# Machine-learning estimates for possibly hypothetical materials (not first-principles results)

Ca2 F3 H4 Rb3 in Immm | ML-r2SCAN shifted to the HSE06 gap | estimated E_onset − Eg: 0.13 eV
ordered Mg3Sb0.5AsP0.5 in P2_1/c | ML-r2SCAN+rVV10 shifted to the HSE06 gap | estimated E_onset − Eg: 0.35 eV
PtGeSe3 in C2/m | ML-r2SCAN+rVV10 shifted to the HSE06 gap | estimated E_onset − Eg: 0.42 eV
Br6 C5 N2 Ni1 O6 in P-1 | ML-r2SCAN+U+rVV10 shifted to the HSE06 gap | estimated E_onset − Eg: 0.11 eV
F5 Fe1 Li1 Rb1 in Pc | ML-r2SCAN+U shifted to the HSE06 gap | estimated E_onset − Eg: 0.12 eV
As1 Br3 F8 H3 Pr3 in P-1 | ML-r2SCAN+rVV10 shifted to the HSE06 gap (remark: 4f levels left out) | estimated E_onset − Eg: 0.14 eV
ordered Cs2Rb0.5K0.5P in P-6m2 | ML-r2SCAN+rVV10 shifted to the HSE06 gap | estimated E_onset − Eg: 0.44 eV
Ca1 Cd1 O8 S2 in P-3 | ML-r2SCAN shifted to the HSE06 gap | estimated E_onset − Eg: 0.81 eV
Bi2 Cr1 La4 Rb1 S10 in Imm2 | ML-r2SCAN shifted to the HSE06 gap | estimated E_onset − Eg: 0.24 eV
Ag3 Li3 S9 Ti1 Zr2 in Cmcm | ML-r2SCAN shifted to the HSE06 gap | estimated E_onset − Eg: 0.20 eV
Er1 Fr1 S1 Te1 in P2_1/c | ML-r2SCAN shifted to the HSE06 gap (remark: 4f levels left out) | estimated E_onset − Eg: 0.54 eV
Fr2 O2 Rh1 in Immm | ML-r2SCAN shifted to the HSE06 gap + SOC | estimated E_onset − Eg: 0.07 eV